ML estimates for materials that may not exist (not first-principles results)

With ML-r²SCAN with HSE06 band edges, we obtain for 3C-SiC(100) contacted by VRh3 (remark: this method failed a lab check) an electron barrier height of 0.75 eV. Calculations on ZnO(10-10) contacted by RhPb with ML-r²SCAN with HSE06 band edges (remark: this method failed a lab check) yield an electron barrier height of 0.09 eV. Calculations on ZnO(10-10) contacted by Nb3Se4 with ML-r²SCAN with HSE06 band edges (remark: this method failed a lab check) yield an electron barrier height of 0.00 eV. With ML-r²SCAN with HSE06 band edges, we obtain for ZnO(000-1) contacted by VN (remark: this method failed a lab check) an electron barrier height of -0.06 eV. Calculations on PtSn on 3C-SiC(110) with ML-r²SCAN with HSE06 band edges (remark: this method failed a lab check) yield an electron barrier height of 0.71 eV. With ML-r²SCAN with HSE06 band edges, we obtain for Ta2Si on F-terminated diamond(001) (remark: this method failed a lab check) an electron barrier height of 0.87 eV. With ML-r²SCAN with HSE06 band edges, we obtain for AlGaAs2(001) contacted by Nb3Sb (remark: this method failed a lab check) an electron barrier height of 0.88 eV. With ML-r²SCAN with HSE06 band edges, we obtain for ZnO(0001) contacted by WN (remark: this method failed a lab check) an electron barrier height of -0.57 eV. With ML-r²SCAN with HSE06 band edges, we obtain for GaN(0001) contacted by Nb3Pt (remark: this method failed a lab check) an electron barrier height of 0.62 eV. Calculations on β-Ga2O3(001) contacted by ScPd3 with ML-r²SCAN with HSE06 band edges (remark: this method failed a lab check) yield an electron barrier height of 0.11 eV. With ML-r²SCAN with HSE06 band edges, we obtain for Si(100) contacted by NiAl, with interfacial Se (remark: this method failed a lab check) an electron barrier height of 0.36 eV. With ML-r²SCAN with HSE06 band edges, we obtain for AlGaAs2(110) contacted by Ni3B (remark: this method failed a lab check) an electron barrier height of 0.84 eV.